Surrogate-model predictions

- CaHBr (001) with a ZrGe (110) overlayer: ML-estimated r2SCAN+rVV10 (remark: this method failed a lab check: work of separation) work per unit area to separate the interface into two free surfaces 0.3 J/m²